Surrogate-model predictions

polar orthorhombic HfO2, Fe_Hf-Zr_Hf pair / surrogate HSE06 / E_B (neutral) 0.03 eV
B4 ZnO, Ga_Zn-Zn_i complex / surrogate HSE06 / binding energy (positive if they attract) (Fermi level at the valence band's top) -1.06 eV
θ-Al2O3 (C2/m), Ag substituting for Al next to Si replacing an Al atom / ML-predicted HSE06 / binding energy of the -1 complex 1.2 eV
hexagonal BN, Ge dopant on a B site neighboring a vanadium interstitial defect / estimated HSE06 / E_b (positive = bound) for Ge_B^{-1} + vanadium_i^{0} → (Ge_B-vanadium_i)^{-1} 1.67 eV